Machine-learning estimates, not calculations

| compound | symmetry | case | theory | remark | E_c − ε(2+/+) [eV] |
|---|---|---|---|---|---|
| monoclinic HfO2 | #14 | lutetium-cobalt pair (Lu_Hf–Co_i) | surrogate HSE | shallow levels aren't counted | 4.12 |